Machine-learning estimates, not calculations

Within ML-HSE06, a complex of a K atom at an interstitial site and a Li_i interstitial in monoclinic HfO2 is found to have a neutral-state association energy of 0.77 eV.

Within ML-predicted HSE06, a complex of gold in place of one silicon atom and a nitrogen atom at an interstitial site in 4H-SiC (remark: shallow levels aren't counted) is found to have a distance of the -2/-3 level below the conduction band of 0.11 eV.